CuMgSr₂ (space group #63) by ML-DFT (r2SCAN) → interband ε2 (2 eV) 7.1
Mn₄Gd₂Ge₃P (space group #166) by ML-DFT (r2SCAN) → lowest plasma frequency 1.60 eV